Surrogate-model predictions

cesium germanium iodide (11$\bar{2}$0) (R3m)/silica (100) (P4$_{1}$2$_{1}$2) junction by estimated r2SCAN+rVV10 => work of interfacial separation 1.36 J/m2
Fd-3m Ge(100) on Immm LiC(101) by estimated r2SCAN+rVV10 => work of interfacial separation 0.45 J/m2